Learned estimates of DFT results for known or invented materials

Compound & Space group & System & Theory & Work function [eV] \\
\hline
MgPdAgGe2 & I-4m2 & (112) surface & ML-r²SCAN & 4.54 \\
(10-12) Al3 C2 Ga3 Mo10 surface & P63/mcm & - & ML-r²SCAN & 4.30 \\
(01-12) Be1 Co3 Sc2 surface & R-3m & - & ML-r²SCAN & 3.66 \\
(111) Cu1 Sc1 surface & Pm-3m & - & ML-r²SCAN & 3.11 \\
(110) Al1 Au2 Cu6 Mn4 Si4 surface & Imm2 & - & ML-r²SCAN & 4.57 \\
(103) Co6 La1 Zn1 surface & P4/mmm & - & ML-r²SCAN & 3.66 \\
(012) Al4 Ca3 surface & Immm & - & ML-r2SCAN+rVV10 & 3.14 \\
(110) Al3 Au2 La1 surface & C2/m & - & ML-r²SCAN & 3.56 \\
Cs3Sb2 & C2/c & (010) surface & ML-r2SCAN+rVV10 & 1.90 \\
(001) Sn1 Ta3 surface & P4/nmm & - & ML-r²SCAN & 4.62 \\
(0001) Ba1 Pt3 surface & R-3m & - & ML-GGA-PBEsol & 2.25 \\
(111) La3 Mn1 O1 surface & Pm-3m & - & ML-r2SCAN+rVV10 & 3.17 \\
(10-10) Pd1 Zn5 surface & P-62m & - & ML-r²SCAN & 4.35 \\
YCuI & P-3m1 & (0001) surface & ML-r2SCAN+rVV10 & 4.37 \\
(110) Al2 Ir1 Pd1 surface & I-42m & - & ML-r²SCAN & 4.84 \\
CaPd & P63/mmc & (11-21) surface & ML-r2SCAN+rVV10 & 3.00 \\
Ti18V2IrO6 & P-31m & (2-1-12) surface & ML-r²SCAN & 3.46 \\
(010) Ca1 Ir1 La3 surface & C2 & - & ML-r²SCAN & 2.66 \\
MnFe5Si4 & P4/m & (100) surface & ML-r²SCAN & 4.28 \\
(112) Ca1 Ni6 Sn2 surface & P4/mmm & - & ML-r²SCAN & 4.17 \\
NaNb9C6Se6 & P-31m & (0001) surface & ML-r²SCAN & 2.50 \\
CaWAl & Imma & (130) surface & ML-r²SCAN & 3.32 \\
La6Y6Ir3Ru3Se2 & I-4m2 & (101) surface & ML-r²SCAN & 2.79 \\
(01-12) Cu5 S20 Sc9 Zr1 surface & R-3m & - & ML-r²SCAN & 5.73 \\